These calculated values have been blurred a little, so none is exact.

Estimated 3D migration energy barrier Em for vacancy-mediated germanium diffusion on the gallium sublattice in zinc-blende GaP (F-43m, No. 216, q=-2) (approximate DFT-HSE06): 2.80 eV.
With approximate DFT-HSE06, the 3D migration energy barrier Em for Mn_{i} migration in zinc-blende GaAs (F-43m, No. 216, q=+1, unpaired electrons: 4) is about 0.1 eV.
The approximate DFT-r2SCAN prediction for the energy barrier for migration along [1 0 0] of N migration by the interstitial mechanism in NiSi (Pnma, orthorhombic) is 0.91 eV.
When H_{i} migration in zinc-blende CdTe (F-43m, No. 216, q=+1) is treated with approximate DFT-r2SCAN, the 3D migration energy barrier Em is about 0.29 eV.
Note on S migration by the interstitial mechanism in InP (F-43m, zinc-blende, charge 0): 3D migration energy barrier Em with approximate DFT-HSE06 is about 0.89 eV.
The approximate DFT-r2SCAN data give the 3D migration energy barrier Em for vacancy-mediated cobalt diffusion on the tantalum sublattice in rock-salt TaC (Fm-3m, No. 225) (remark: The search reached its limit of time before it had tried every likely hop, so a lower path is likelier than usual; The lowest form has the vacancy as far from the guest as the definition allows, so they may repel, and be kept together only by the definition) as about 3.6 eV.
Note on Sn_{i} migration in bixbyite Sc2O3 (Ia-3, No. 206, q=0): 3D migration energy barrier Em with approximate DFT-r2SCAN is about 2.2 eV.
The 3D migration energy barrier Em that approximate DFT-HSE06 assigns to Ge_{i} migration in cuprite Cu2O (Pn-3m, No. 224, q=0) (remark: The lowest form's or the saddle's largest moves, in the smaller cell and then in HSE06, add up to over 0.8 Å, so HSE06's value is less sure) is about 0.47 eV.
The value we adopt for the approximate DFT-r2SCAN 3D migration energy barrier Em of Ta migration by the interstitial mechanism in GaSb (F-43m, zinc-blende, charge +1, unpaired electrons: 2) (remark: The search reached its limit of time before it had tried every likely hop, so a lower path is likelier than usual) is 1.38 eV.
We consider Ru migration by the interstitial mechanism in BN (P63/mmc, hexagonal, charge +2), for which the approximate DFT-r2SCAN migration barrier within the (0 0 1) plane is about 2.49 eV.
The approximate DFT-HSE06 functional places the migration barrier within the (0 0 1) plane for Ta_{i} migration in tetragonal SnO (P4/nmm, No. 129, q=+2, unpaired electrons: 1) (remark: r2SCAN's barrier changed by +0.33 eV from the smaller supercell to the larger, so it may not be converged in the cell's size; In r2SCAN a form with the displaced host atom further from the guest, or the host further rearranged, lies up to 0.5 eV below the lowest compact form) at 1.68 eV.
The short answer is that the approximate DFT-HSE06 energy barrier for migration along [1 0 0] for Ar_{i} migration in polar orthorhombic HfO2 (Pca2_1, No. 29, q=0) is about 1.64 eV.
We report the approximate DFT-HSE06 energy barrier for migration along [1 0 1] for Pt_{i} migration in monoclinic ZrO2 (P2_1/c, No. 14, q=+2) as 4.24 eV.
Approximate DFT-HSE06 | Ru_{i} migration in hexagonal La2O3 (P-3m1, No. 164, q=+1, unpaired electrons: 1) | migration barrier within the (0 0 1) plane | 1.68 eV
The approximate DFT-r2SCAN result for the 3D migration energy barrier Em of vacancy-mediated vanadium diffusion on the cobalt sublattice in fluorite-type CoSi2 (Fm-3m, No. 225) (remark: The search reached its limit of time before it had tried every likely hop, so a lower path is likelier than usual) is about 2.88 eV.
